Estimates, from a fitted model

For each compound: ML-estimated atomic volume [Å³]; ML-estimated formation enthalpy [eV/at.]; ML-estimated thermal conductivity κ [W/m·K]; ML-estimated hardness [GPa]; ML-estimated melting point [K]
Fe1 Li2 O5 V1 | 10.8 -2.25 3.59 4.8 1261
Al1 In1 O12 Zn9 | 11.9 -1.97 10.0 6.0 1965
F1 K4 Nb11 O20 V2 | 12.9 -2.56 3.41 11 1960
Ge13 La3 Mn4 | 18.9 -0.41 5.9 4.8 1200
Cd1 Hf2 | 22 -0.13 23.4 2.1 1822
Se4 Si1 Sr2 | 28 -1.61 0.94 2.2 1435
Ag2 Mg1 Yb1 | 22 -0.28 45.0 1.8 973
TbLiZnSb2 | 24 -0.74 1.96 3.1 1312